A fitted model's guesses for known or invented materials (not first-principles results).

ML-r²SCAN+rVV10 with HSE06 band edges predicts that a cubic Fe3O4(100)/rhombohedral LiCoO2(10-14) stack (remark: this method failed a lab check) has an n-type Schottky barrier height of 1.72 eV.
ML-r2SCAN gives hexagonal TiMoGe4 (space group No. 180) a predicted bandgap of 0.00 eV.
ML-r²SCAN+rVV10 with HSE06 band edges gives the interface between In(101) and calcite-type CaCO3(10−14) an n-type Schottky barrier height of 3.27 eV.
ML-r2SCAN gives ZrGa on a BP(110) substrate an interface energy per unit area of 0.80 J/m^2.
ML-r2SCAN predicts that a neutral V(Be) center in rhombohedral RbBe2(AsO3)F2 (space group No. 167) (in the beryllium-rich limit) has an energy of formation of 8.96 eV.
ML-r²SCAN+rVV10 with HSE06 band edges predicts that the interface between Ta(110) and rutile-type SnO2(100) has an n-type Schottky barrier height of -0.48 eV.
ML-PBEsol with spin–orbit coupling gives trigonal Sr2Zn15Ga7Pd2 (space group No. 147) a ρ(300 K) of 29.7 μΩ-cm.
ML-r²SCAN+rVV10 with HSE06 band edges predicts that cubic Rb2TeCl6(111) with an orthorhombic CsO(011) overlayer has a valence-band edge of the film above that of the substrate of 2.12 eV.